Surrogate-model predictions

{"formula": "monoclinic HfO2", "sg": "P2_1/c", "case": "defect pair of Na in an interstitial position and Hf-site Ca (Na_i–Ca_Hf)", "xc": "surrogate HSE06 hybrid DFT", "binding energy (positive if they attract) (Ca_Hf(0) + Na_i(+1) → Ca_Hf–Na_i(+1)) [eV]": 0.25}
{"formula": "3C-SiC", "sg": "F-43m", "case": "defect pair of Si-site Te and C-site B (Te_Si–B_C)", "xc": "surrogate HSE06 hybrid DFT", "binding energy (positive if they attract) (Fermi level at mid-gap) [eV]": 1.81}